Machine-learning estimates, not calculations

Within ML-predicted r²SCAN+rVV10, InGaO3(11-20) deposited on InGaAs2(001) [zincblende (100)] is found to have a work of separation per unit area of 1.35 J m-2. Within ML-predicted r²SCAN+rVV10, PrCd(110) deposited on TaB2(10-11) is found to have a work of separation per unit area of 2.43 J m-2. BaMoO3(110) deposited on SrN2O6(110) was studied in ML-predicted r²SCAN+rVV10 (remark: this method failed a lab check: work of separation), where its work of separation per unit area equals 0.92 J m-2. Within ML-predicted r²SCAN+rVV10, Tl(0001) deposited on AlN(0001)A (remark: this method failed a lab check: work of separation) is found to have a work of separation per unit area of 1.49 J m-2. Within ML-predicted r²SCAN+rVV10, Pb(100) deposited on NdPt2(110) is found to have a work of separation per unit area of 1.98 J m-2. TiN(001)/Al2O3(100) (β-gallia structure) was studied in ML-predicted r²SCAN+rVV10 (remark: this method failed a lab check: a work of adhesion's change between two substrates), where its interface separation energy equals 0.61 J m-2. Within ML-predicted r²SCAN+rVV10, TaNi3(100) deposited on TbZn(110) is found to have a work of separation per unit area of 3.43 J m-2. Within ML-predicted r²SCAN+rVV10, PtGe2(101) deposited on TiO(20-1) is found to have a work of separation per unit area of 2.37 J m-2. Within ML-predicted r²SCAN+rVV10, Mo(110) deposited on Pa(110) is found to have a work of separation per unit area of 4.24 J m-2. Pb(100) deposited on BaS3(100) was studied in ML-predicted r²SCAN+rVV10 (remark: this method failed a lab check: work of separation), where its work of separation per unit area equals 0.5 J m-2. Within ML-predicted r²SCAN+rVV10, Pd(111) on WSi2(001) (molybdenum disilicide structure) (remark: this method has passed no lab check, and failed one on pairs that react) is found to have an interface separation energy of 4.82 J m-2. Within ML-predicted r²SCAN+rVV10, BaPd(010) deposited on BAsO4(100) (remark: this method failed a lab check: work of separation) is found to have a work of separation per unit area of 0.98 J m-2. P63/mmc V2AlC(0001) on Fm-3m Cu(100) was studied in ML-predicted r²SCAN+rVV10, where its work of separation per unit area equals 4.42 J m-2. Within ML-predicted r²SCAN+rVV10, Ti3Al(10-10) deposited on BaGeO3(001) (remark: this method failed a lab check: work of separation) is found to have a work of separation per unit area of 2.1 J m-2. Within ML-predicted r²SCAN+rVV10, NdCd(100) deposited on HfN(100) is found to have a work of separation per unit area of 1.78 J m-2. V3Ge(111) deposited on AuSn(0001) was studied in ML-predicted r²SCAN+rVV10, where its work of separation per unit area equals 3.19 J m-2. Fm-3m Ir(100) on P63mc GaN(11-20) was studied in ML-predicted r²SCAN+rVV10 (remark: this method failed a lab check: work of separation), where its work of separation per unit area equals 3.22 J m-2. AlB2(0001) deposited on V3Sb(111) was studied in ML-predicted r²SCAN+rVV10, where its work of separation per unit area equals 4.14 J m-2. W5Si3(100) deposited on TiSi2(111) [Fddd] was studied in ML-predicted r²SCAN+rVV10, where its work of separation per unit area equals 3.02 J m-2. LiTl(111) deposited on CuGaS2(110) was studied in ML-predicted r²SCAN+rVV10 (remark: this method failed a lab check: work of separation), where its work of separation per unit area equals 1.12 J m-2. Within ML-predicted r²SCAN+rVV10, ZrN(100) deposited on KCl(110) (remark: this method failed a lab check: work of separation) is found to have a work of separation per unit area of 0.45 J m-2. Within ML-predicted r²SCAN+rVV10, Pd4Se(100) deposited on ZnSe(110) (remark: this method failed a lab check: work of separation) is found to have a work of separation per unit area of 1.53 J m-2. Fm-3m Ag(110) on Pnma PtSi(101) was studied in ML-predicted r²SCAN+rVV10, where its work of separation per unit area equals 2.42 J m-2. Within ML-predicted r²SCAN+rVV10, WS2(0001) deposited on Te2O5(10-1) is found to have a work of separation per unit area of 0.27 J m-2. Within ML-predicted r²SCAN+rVV10, NaInS2(10-14) deposited on BeAl2O4(100) is found to have a work of separation per unit area of 0.9 J m-2. Within ML-predicted r²SCAN+rVV10, Fm-3m CaSe(100) on Fm-3m Rb2Se(110) is found to have a work of separation per unit area of 0.39 J m-2. Within ML-predicted r²SCAN+rVV10, HfTe2(0001) deposited on PaAs(100) is found to have a work of separation per unit area of 0.68 J m-2. MoSi2(101) deposited on VN(100) was studied in ML-predicted r²SCAN+rVV10, where its work of separation per unit area equals 1.79 J m-2. Within ML-predicted r²SCAN+rVV10, R-3c TeO3(01-12) on P-421m AgYTe2(001) is found to have a work of separation per unit area of 2.14 J m-2. MgPd(100) deposited on NbRuSb(100) was studied in ML-predicted r²SCAN+rVV10 (remark: this method failed a lab check: work of separation), where its work of separation per unit area equals 2.7 J m-2. YB4(001) deposited on NaH(100) was studied in ML-predicted r²SCAN+rVV10 (remark: this method failed a lab check: work of separation), where its work of separation per unit area equals 1.94 J m-2. Within ML-predicted r²SCAN+rVV10, Pd3Sn(111) deposited on Ga2AsP(100) [zincblende (110)] (remark: this method failed a lab check: work of separation) is found to have a work of separation per unit area of 1.57 J m-2.